Machine-learned estimates follow: all values approximate what the named method would give, and none is a calculation or measurement. Some random noise has been added.

ML-estimated r2SCAN | substitutional Be on the Si site at the interface that Si (001) forms with Co (hcp) (remark: an idealized interface) | segregation energy (energy change on moving the dopant from inside the semiconductor to its most stable interface site) | -2.06 eV
Property: relaxed adhesion energy (work per area to split the interface, minimized over which surface keeps the impurity); system: the Zn (0001)/Ti-terminated 211 MAX-type Ti2AlC (0001) interface with N at 1.8 atoms per nm² (remark: this method has passed no lab check, and failed one on pairs that react); ML-estimated r²SCAN+rVV10 value: 3.2 J m⁻².
With exchange and correlation described by ML-estimated HSE06, the interstitial-to-cluster binding energy for the S3V complex in diamond cubic Si (Fd-3m) with an extra Cl atom between lattice sites attached (remark: all defects neutral) is about 3.9 eV.
Q: What is the ML-estimated HSE06 complex binding energy (positive if bound) for neutral defects for the vacancy-indium pair (V_O–In_Ge) in α-quartz GeO₂? A: 2.8 eV.
